Machine-learning estimates, not calculations

ZnO (P63mc), Si_O–V_O complex in the 0 charge state, wurtzite / ML-estimated r2SCAN / migration enthalpy 2.14 eV
ZrSiO4 (I41/amd), Cl(O) diffusing via V(O) carrying total charge +1, zircon-type / ML-estimated r2SCAN / migration barrier 4.07 eV
zinc-blende BAs, mobile interstitial Zr carrying total charge 0 / ML-estimated r2SCAN / long-range migration barrier 2.55 eV
MgO (Fm-3m), -2 state of Ge_Mg bound to a nearest-neighbour Mg vacancy, rock-salt / ML-predicted r2SCAN / long-range migration barrier 2.16 eV
GaP, interstitial Sn atom with charge +2, zinc-blende / surrogate r2SCAN / diffusion barrier 1.35 eV
HfSiO4 (I41/amd), Se in interstitial configuration in charge state -2, zircon-type / estimated r2SCAN / hopping barrier for long-range diffusion 0.54 eV
ZnTe, C interstitial in charge state +2, zinc-blende / surrogate r2SCAN / diffusion barrier 0.7 eV
CaF2 (Fm-3m), Ge atom at an interstitial site [+4], fluorite-type / surrogate r2SCAN / migration barrier 2.33 eV
HfO2, diffusing W interstitials carrying total charge +3, monoclinic / estimated r2SCAN / kinetic barrier to long-range diffusion 2.8 eV
Al2O3, Ag(Al) diffusing via V(Al) in charge state -5, corundum / ML-predicted r2SCAN / migration enthalpy 2.33 eV
CdTe (F-43m), vacancy-mediated W diffusion, zinc-blende, on Cd's site, paired with a vacancy of Cd, charge -2 / surrogate r2SCAN / diffusion barrier 1.65 eV
CoSi2 (Fm-3m), Ru migration by the vacancy mechanism, fluorite-type, on Si's site, paired with a vacancy of Si / surrogate r2SCAN / energy barrier for diffusion (excluding formation) 1.99 eV
SnO (P4/nmm), Mn on interstitial sites in charge state +3, tetragonal / ML-predicted r2SCAN / migration barrier 0.74 eV
GeO2 (P3121), Te atom at an interstitial site in charge state +1, α-quartz / ML-estimated r2SCAN / migration barrier 0.75 eV
TiO2 (I41/amd), Zn(Ti) diffusing via V(Ti) carrying total charge -4, anatase / ML-estimated HSE06 / activation energy for migration 2.33 eV
Y2O3, Cu on interstitial sites, q = +2, bixbyite / ML-r2SCAN / energy barrier for diffusion (excluding formation) 0.87 eV
Ta (Im-3m), Ga hopping via vacancies, bcc, on Ta's site, paired with a vacancy of Ta / ML-estimated r2SCAN / kinetic barrier to long-range diffusion 0.95 eV
SnO2 (P42/mnm), migration of interstitial Cr, rutile, charge +4 / estimated r2SCAN / energy barrier for diffusion (excluding formation) 1.24 eV
InP, interstitial Mn carrying total charge +3, zinc-blende / ML-predicted HSE06 / energy barrier for diffusion (excluding formation) 1.1 eV
ZrO2 (P42/nmc), interstitial Ag diffusion, tetragonal, charge +1 / estimated r2SCAN / hopping barrier for long-range diffusion 1.63 eV
β-Si3N4, interstitial Mn with charge +1 / surrogate r2SCAN / rate-limiting migration barrier 0.19 eV
Ge, Ge-site O with an adjacent Ge vacancy, q = +1, diamond-cubic / ML-estimated r2SCAN / diffusion barrier 1.39 eV
SiC, O on interstitial sites in charge state -2, 3C / ML-predicted HSE06 / energy barrier for diffusion (excluding formation) 2.97 eV
GaSb, interstitial N atoms in the +1 charge state, zinc-blende / surrogate r2SCAN / kinetic barrier to long-range diffusion 0.73 eV